{"formula": "tetragonal Pd₂Pt₅Al", "sg": "I4/mmm", "xc": "ML-DFT (r2SCAN)", "plasma frequency [eV]": 4.45}
{"formula": "tetragonal Li₃CaCr₄InAu₂₁", "sg": "P4/mmm", "xc": "ML-DFT (r2SCAN)", "plasma frequency [eV]": 4.23}
{"formula": "orthorhombic Al₄CuRh₇", "sg": "Pnma", "xc": "ML-DFT (r2SCAN)", "plasma energy in r2SCAN [eV]": 3.26}
{"formula": "orthorhombic La₃Co₈B₆", "sg": "Fmmm", "xc": "ML-DFT (r2SCAN)", "plasma frequency [eV]": 2.47}
{"formula": "CaSc7", "sg": "Immm", "xc": "ML-DFT (r2SCAN)", "plasma frequency [eV]": 1.71}
{"formula": "orthorhombic Nb₂Zn₅Si", "sg": "Pbam", "xc": "ML-DFT (r2SCAN)", "plasma frequency [eV]": 4.21}
{"formula": "tetragonal Ba₂Al₄Ag₂Pd₃Au₄", "sg": "P-4m2", "xc": "ML-DFT (r2SCAN)", "plasma frequency [eV]": 4.55}
{"formula": "orthorhombic GaZrZn₂", "sg": "Cmcm", "xc": "ML-DFT (r2SCAN)", "plasma frequency [eV]": 3.96}